Compound & Method & Remark & Formation energy [eV/atom] \\
\hline
Si$_{0.55}$La$_{0.39}$Al$_{0.06}$O$_{0.96}$N$_{0.54}$ glass & ML-r²SCAN & a learned potential made the glass & -2.57 \\
GeO$_{1.5}$N$_{0.33}$ glass & ML-r²SCAN & a learned potential made the glass & -1.78 \\
Si$_{45}$Se$_{42}$As$_{13}$ glass & ML-r2SCAN+D3 & a learned potential made the glass & -0.24 \\
Se$_{60}$As$_{18}$Ge$_{15}$Si$_7$ glass & ML-r2SCAN+D3 & a learned potential made the glass & -0.16 \\
S$_{53}$Ge$_{47}$ glass & ML-r2SCAN+D3 & a learned potential made the glass & -0.20 \\
Se$_{46}$As$_{36}$Ga$_{18}$ glass & ML-r2SCAN+D3 & a learned potential made the glass & -0.22 \\
amorphous Si57Sc43 oxide & ML-r²SCAN & a learned potential made the glass & -3.21 \\
amorphous Si59La34Ta7 oxide & ML-r²SCAN & a learned potential made the glass & -3.22 \\